Provenance: each value below was estimated by a machine-learned model emulating the named method, and none was calculated or measured. Some random noise has been added.

According to ML-r2SCAN+rVV10, the relaxed interfacial work of separation for the Cu(111)/corundum-structured In₂O₃(0001) interface with a sheet density of 3.8e14 phosphorus atoms per cm² (remark: this method failed a lab check: a work of adhesion's change between two substrates) equals 1.6 J m-2.
The ML-HSE06 data give the association energy (positive if bound) for neutral defects for a substitutional Ni impurity at the Ge site adjacent to a Sc interstitial in zinc-blende Si0.5Ge0.5 (F-43m, an ordered alloy) as about 1.8 eV.
For one oxygen atom in an interstitial position located at the Si(111)/Rh boundary (remark: an idealized interface), the ML-r²SCAN dopant segregation energy (best interface site relative to the semiconductor interior, negative if the interface is preferred) is 0.0 eV.
The short answer is that the ML-HSE06 binding energy (positive if they attract) (between neutral defects) for an In atom occupying a La lattice site complexed with a vanadium interstitial defect in A-La2O3 is about 2.41 eV.
For Ag(001) on PdCoO₂(01-12) with fluorine at an areal density of 8.1 nm^-2 trapped beneath the film (remark: not checked against measurements), the relaxed work of separation expected from ML-r²SCAN is 1.0 J m-2.
